monoclinic TlAlSb2O8 (C2/m) | ML-DFT-r2SCAN | hole effective mass mp*: 1.76 m0
tetragonal La3In12Co37Ni6B8 (I4/mcm) | ML-DFT-r2SCAN | formation energy from the elements: -0.09 eV per atom
cubic HoPt4In (F-43m), (311) face | ML-DFT-r2SCAN | electron work function: 4.20 eV
hexagonal ZnS(0001)A [4H polytype]/WS2(0001) | ML-r2SCAN+rVV10 (remark: this method failed a lab check) | work per unit area to separate the interface into two free surfaces: 0.23 J/m²
NiNbTe4 (P2/m) | ML-r2SCAN+rVV10 | ωp: 2.71 eV
CsNaTeOF6 (Pm) | ML-DFT-r2SCAN | hole effective mass mp*: 21.4 m0
P63/mmc Mg(10-11) on Fm-3m KH(100) | ML-r2SCAN+rVV10 (remark: this method failed a lab check) | work per unit area to separate the interface into two free surfaces: 0.33 J/m²
Ba3NF3 (P21/m) | ML-DFT-HSE06 | high-frequency dielectric constant ε∞: 3.41